crystal, space group, system, method, remark, result
Te dissolved in Pt at 850 K, -, -, ML-r2SCAN meta-GGA, -, free energy of grain boundary segregation -0.7 eV
Co2Si on Si(001), -, -, ML-r²SCAN with HSE06 band edges, this method failed a lab check, n-type Schottky barrier height 0.6 eV
Cs3LaIn2S6, C2/m, -, ML-r²SCAN+rVV10, -, formation energy per atom -1.5 eV atom⁻¹
tetragonal In17S8Se4Sn7, I4_1/amd, "neutral S vacancy defect (Vac_S), S-rich", ML-r²SCAN+rVV10, -, defect formation enthalpy ΔHf 2.1 eV
"PbSnO3/Ba0.5Pb0.5Hf0.25Ti0.75O3 heterostructure, pseudomorphic on KNbO3(001)", -, -, an ML model of a dielectric-dependent hybrid+SOC, this method failed a lab check, conduction band offset (Ba0.5Pb0.5Hf0.25Ti0.75O3 relative to PbSnO3) -0.3 eV
monoclinic Hf7O15Pb, P2_1, -, ML-r2SCAN meta-GGA, -, static dielectric constant ε0 29
Sn3Pb on an Al2O3 substrate, -, -, ML-r2SCAN meta-GGA, a learned potential made the glass; this method failed a lab check, metal gate effective work function 4.2 eV
tetragonal Au8HfMg9Sn9, I-4m2, (112) face, ML-RPBE, -, DFT-RPBE OH adsorption energy -1.3 eV
tetragonal C4Cs2N4Ni, I4/mcm, (114) face, ML-r2SCAN meta-GGA, -, surface energy per unit area 0.2 J/m^2
"In0.6875Ga0.3125As/In0.25Al0.75As0.5Sb0.5 heterostructure, pseudomorphic on GaSb(001)", -, -, ML-HSE06+SOC, this method failed a lab check, valence band offset (In0.6875Ga0.3125As relative to In0.25Al0.75As0.5Sb0.5) 0.0 eV
rhombohedral H9Mn2Rb3, R-3c, -, ML-r2SCAN meta-GGA, without LO-TO splitting, ω_max(Γ) 1658 cm⁻¹
largely disordered NbTl on amorphous Al2O3, -, -, ML-r2SCAN meta-GGA, a learned potential made the glass, unrelaxed W_sep 0.8 J/m^2
Zr4Al2Si3, Pmna, -, ML-r2SCAN meta-GGA, -, electron-phonon resistivity at 300 K 39 uOhm cm
monoclinic AsCd2F22Ir2Li5, Cc, -, ML-HSE06 hybrid DFT, -, estimated band gap 2.3 eV
Pb (111) coating on Y2SiO5 (−111), -, -, ML-r²SCAN+rVV10 with HSE06 band edges, -, n-type Schottky barrier height 2.9 eV
rhombohedral Co2PtSe4, R-3m, -, ML-r2SCAN meta-GGA, -, estimated band gap 0.0 eV